* B12H10Hg (P21/c): ML-HSE06 predicted least direct gap with spin-orbit coupling 4.0 eV
* K9MoAs2Br3O10 (Pm-3m): ML-HSE06 predicted least direct gap with spin-orbit coupling 2.8 eV